However they are worded, all statements below give machine-learned estimates of the named method's results, not calculations or measurements. Some random noise has been added.

Within the ML-predicted r2SCAN+rVV10 approximation, the interfacial work of separation for SnO(001) (litharge structure) covered first with Al at 3.5 atoms per nm² and then with Cu(001) (remark: this method failed a lab check: a work of adhesion's change between two substrates) takes the value 1.0 J/m2.
Note on the defect in germanium made by adding Co at an interstitial site to a single As4V defect: sequential binding energy (energy with which the preformed neutral cluster holds one further neutral interstitial) with ML-predicted HSE06 is 2.4 eV.
Density functional theory with ML-predicted HSE06 puts the defect-pair binding energy for the nearest-neighbour configuration of F at an interstitial site and Te at a site normally held by S in ZnS (remark: all defects neutral) at 0.4 eV.
Method: ML-predicted HSE06; property: total binding energy; structure: a complex of one vacancy and two In and one Al on adjoining lattice sites in germanium (remark: all defects neutral); value: about 2.02 eV.
Here the neutral binding energy (referenced to the two isolated neutral defects, positive if pairing is favoured) for one Br atom in place of a host P atom adjacent to substitutional Se on the P site in zinc-blende GaP is given by ML-predicted HSE06 as 0.4 eV.
ML-predicted r2SCAN+rVV10 relaxed interfacial work of separation for the Co(0001)/rock salt-type BaO(001) interface after the addition of Mg at 0.60 monolayer coverage (remark: this method failed a lab check: a work of adhesion's change between two substrates): 0.8 J/m2.
Question: For Br substituting for O immediately neighbouring the Br-on-O substitution in ZnO (P63mc) (remark: all defects neutral), what is the binding energy in ML-predicted HSE06? Answer: -0.6 eV.
The segregation energy (dopant energy at the best interface site minus that inside the semiconductor) obtained with ML-predicted r2SCAN for one Mn atom in an interstitial position at the SiGe(001) face beneath a layer of LaGe (remark: an idealized interface) is about -1.9 eV.
For an interstitial H atom where Y5Ge3 meets Si(001) (remark: an idealized interface), ML-predicted r2SCAN gives the best-site segregation energy as about -1.4 eV.
According to ML-predicted HSE06, the defect-pair binding energy for SiGe, ordered as zinc blende (the real alloy is random) with an extra N atom between lattice sites sitting right next to Sn at a site normally held by Si (remark: all defects neutral) equals about 0.45 eV.
In ML-predicted r2SCAN, the separation energy per unit area (after relaxation, impurity kept on the side that minimizes the energy) associated with a film of Be(0001) on MgF2(101) (rutile structure) with 2.0e14 atoms/cm² of Si at the interface (remark: not checked against measurements) is 0.2 J/m2.
We report the ML-predicted r2SCAN+rVV10 work of separation for Ta2C(01-11) (anti-CdI2 structure) covered first with 1.2e15 atoms/cm² of Zr and then with Sb(0001) (remark: this method has passed no lab check, and failed one on pairs that react) as 3.5 J/m2.
